Machine-learning estimates for real and hypothetical materials (not calculations)

When the (001) surface of Y2SeSF2 in P4/nmm (from the bulk band edges) is calculated with ML-r2SCAN, the ionization potential is 6.59 eV.
When the (210) RaSO₄ surface in Pnma (from the bulk band edges) is calculated with ML-r2SCAN, the ionization potential is 7.62 eV.
We ran ML-r2SCAN with HSE06 band edges on N on S's site in Cu2HgSiTe2S2 in C2 (remark: further charges may be stable) and found that its (−1/0) thermodynamic transition level above the valence band edge is 0.07 eV.
When the H interstitial (Hᵢ) in MgSiAs₂ (magnesium silicon arsenide) in I4̄2d (in the growth limit that most favours this defect) is calculated with ML-r2SCAN with HSE06 band edges (remark: further charges may be stable), the formation energy with the Fermi level at midgap is 1.68 eV.
We ran ML-r2SCAN+rVV10 with HSE06 band edges on CsPbCl₃(100) [Pm3̄m] contacted by HfTe₂(0001) [P3̄m1] (remark: this method failed a lab check) and found that its φ_Bn is 1.57 eV.
We ran ML-r2SCAN+rVV10 on the (201) Sc₃Au₂Bi surface in Pbam and found that its surface energy per unit area is 1.20 J/m².
When Ca5Sc2N7 in P-1 is calculated with ML-r2SCAN, the electron effective mass m* is 2.55 m0.
We ran an ML model of a dielectric-dependent hybrid + SOC on PbZr0.75Ti0.25O3/KNbO3 on LaAl0.75Sc0.25O3(001) (remark: this method failed a lab check) and found that its conduction band lineup (second layer measured from the first layer) is -1.15 eV.
We ran ML-HSE06 on Rb₅Hf₂S₄Br₉ in Immm and found that its predicted bandgap is 3.17 eV.
We ran ML-HSE06 on Rh₄Pt₅ in Immm and found that its predicted bandgap is 0.00 eV.
When CsNbO₃ (caesium niobate) in P4̄2₁c is calculated with ML-HSE06, the optical permittivity ε_opt is 3.26.
We ran ML-r2SCAN on ScSi₃N₅ in Pnma and found that its predicted bandgap is 3.14 eV.
We ran ML-r2SCAN on the (302) Ir₅Sb₄ surface in P4₁2₁2 and found that its surface energy per unit area is 1.04 J/m².
When the interface of In₀.₄₃₇₅Al₀.₅₆₂₅As₀.₃₇₅Sb₀.₆₂₅ with InAs₁₋ₓPₓ (x = 0.3125) (substrate: AlSb(110)) is calculated with ML-HSE06 + SOC (remark: this method failed a lab check), the conduction band lineup (second layer measured from the first layer) is -0.98 eV.
We ran ML-r2SCAN on a neutral Ra vacancy defect (Vac_Ra) in RaGe₄O₉ in P6̄c2 (Ra-rich) and found that its formation energy E_f is 11.38 eV.
We ran ML-r2SCAN+rVV10 with HSE06 band edges on the AlGaAs₂(100) [P4̄m2] [zincblende (110)]/Sr₃GaN₃(101̄1) [P6₃/m] interface and found that its valence band lineup (film measured from the substrate) is 0.41 eV.
When TaS₂/Si(100), with P segregation is calculated with ML-r2SCAN with HSE06 band edges (remark: this method failed a lab check), the φ_Bn is 0.19 eV.
When 4H-SiC with an a-Ho₀.₈In₀.₂O₁.₅ overlayer is calculated with ML-r2SCAN with hybrid band edges (remark: a learned potential made the glass; this method failed a lab check; 4f levels left out), the conduction band discontinuity (insulator relative to the semiconductor) is -0.79 eV.
We ran an ML model of a learned potential on glassy germanium oxynitride (GeO₁.₁₀₆N₀.₅₉₆) and found that its density (d) is 3.84 g/cm³.
When a neutral Se vacancy defect (Vac_Se) in TlGdSe₂ in P6₃/mmc (Se-rich) is calculated with ML-r2SCAN, the formation energy E_f is 4.28 eV.
We ran ML-r2SCAN+rVV10 with HSE06 band edges on YScO₃(001) [Pnma] contacted by ZrSi(010) [Cmcm] (remark: this method failed a lab check) and found that its φ_Bn is 2.58 eV.
When YIn2P2 in I4/mmm is calculated with ML-r2SCAN, the resistivity ρ at 300 K is 30.0 μΩ-cm.
We ran ML-r2SCAN on HfGeAs2Se10 in Pmmm and found that its bulk modulus B is 19.8 GPa.
We ran ML-r2SCAN+rVV10 with HSE06 band edges on the La₂Zr₂O₇(110) [Fd3̄m]/MoSe₂(0001) [P6₃/mmc] interface and found that its valence band lineup (film measured from the substrate) is -1.31 eV.